Note: every value here is a machine-learned estimate of the named method's result; none was calculated or measured. Some random noise has been added.

In this work, the energy of segregation (dopant at the optimal interface site minus dopant in the semiconductor) for a single Cl interstitial at the buried interface of Ta5Si3 (relaxed from COD 1528331)-covered Si(111) (remark: an idealized interface) at the ML-estimated r2SCAN level is -0.9 eV.
For a system consisting of the Pt3Si/Ge(001) interface with an interstitial Ti atom (remark: an idealized interface), the ML-estimated r2SCAN interface segregation energy (lowest-energy interface site minus semiconductor bulk site) is -2.5 eV.
In the ML-estimated r2SCAN description of Zr at an interstitial site at the Ta5Si3/Si(111) interface (remark: an idealized interface), the energy of segregation (dopant at the optimal interface site minus dopant in the semiconductor) is -2.0 eV.
According to ML-estimated r2SCAN, the segregation energy per dopant atom for N on the Si sublattice at the interface of Si(001) with an overlayer of ScRh3 (remark: an idealized interface) equals about -2.15 eV.
Question: For PdSn3 (relaxed from COD 1536193) on Si(110) with one Sn atom in place of a host Si atom at the interface (remark: an idealized interface), what is the dopant segregation energy (positive if the dopant prefers the semiconductor interior to every interface site) in ML-estimated r2SCAN? Answer: -0.5 eV.
Going by ML-estimated r2SCAN, the dopant segregation energy (best interface site relative to the semiconductor interior, negative if the interface is preferred) for substitutional As at the plane of contact between Sc and SiGe(110) (remark: an idealized interface) should be about -1.55 eV.
Applied to the VCoSi (relaxed from COD 8102916)/Si(111) interface with N at an interstitial site (remark: an idealized interface), ML-estimated r2SCAN gives the segregation energy (minimum dopant energy over interface sites minus its energy within the semiconductor) as -1.8 eV.
If ML-estimated r2SCAN is used for the amorphous Ti0.8Zr0.2O2/Ge(001) interface with one O atom in an interstitial position (remark: an idealized interface; a learned potential made the glass), the resulting bulk-to-interface segregation energy is -1.56 eV.
For Sn on a host lattice site at the buried interface of amorphous Lu0.8Nb0.2O1.7-covered Ge(001) (remark: an idealized interface; a learned potential made the glass), ML-estimated r2SCAN gives the minimum segregation energy (interface minus semiconductor interior, at the most favourable site) as about -0.53 eV.
If you need the segregation energy for Nb at an interstitial site at the interface of amorphous La0.9Ga0.1O1.5 on SiGe(001) (remark: an idealized interface; a learned potential made the glass), ML-estimated r2SCAN gives -2.6 eV.
Going by ML-estimated r2SCAN, the energy of segregation (dopant at the optimal interface site minus dopant in the semiconductor) for the Hf/Si(001) heterointerface hosting the Mg_Si substitutional defect (remark: an idealized interface) should be about -3.0 eV.
Estimated dopant segregation energy (positive if the dopant prefers the semiconductor interior to every interface site) for the N_i defect where W meets Ge(001) (remark: an idealized interface) (ML-estimated r2SCAN): -2.5 eV.
Density functional theory with ML-estimated r2SCAN puts the interface segregation energy (lowest-energy interface site minus semiconductor bulk site) for the Mo_i defect placed at the amorphous Al0.5Ca0.5O0.91N0.23-on-Si3Ge(001) interface (remark: an idealized interface; a learned potential made the glass) at about -0.2 eV.
Based on ML-estimated r2SCAN, the best-site segregation energy for Sn at a site normally held by Ge at the HfRh (relaxed from COD 1522742)/Ge(001) interface (remark: an idealized interface) is estimated at -0.21 eV.
The ML-estimated r2SCAN functional places the segregation energy per atom (most stable interface position minus a position inside the semiconductor) for interstitial N at the plane of contact between Lu5Si3 and Si(001) (remark: an idealized interface) at about -2.24 eV.
The ML-estimated r2SCAN functional places the bulk-to-interface transfer energy (dopant energy at the best interface site minus that in the semiconductor) for one Cl atom in an interstitial position in the interfacial region of HfGe (FeB type)/Si(001) (remark: an idealized interface) at -3.2 eV.
In this work, the segregation energy (final minus initial energy as the dopant leaves the semiconductor interior for the best interface site) for the W interstitial located at the Ge(001)/Eu boundary (remark: an idealized interface) at the ML-estimated r2SCAN level is -4.4 eV.
The ML-estimated r2SCAN functional places the interfacial segregation energy (energy at the preferred interface site, taking the semiconductor interior as zero) for substitutional C at the boundary between Si(001) and a film of PtGe (remark: an idealized interface) at -0.78 eV.
